Neural-network predictions for possibly hypothetical materials (not calculations)

Formula  Symmetry  Functional  Root-mean-square Fermi velocity [×10⁵ m/s]
Fe2ZrCo3  P-3m1  ML-r²SCAN  4.45